Formula  Method  Unrelaxed work of separation W_sep [J m⁻²]
Pd(111)/WSSe monolayer (S side down)  ML-r²SCAN+rVV10  1.32
Ru(0001)/MoS2 monolayer  ML-r²SCAN+rVV10  1.71
monolayer WSi2N4 on Au(100)  ML-r²SCAN+rVV10  0.50
TiTe2/PbI2 monolayer  ML-r²SCAN+rVV10  0.20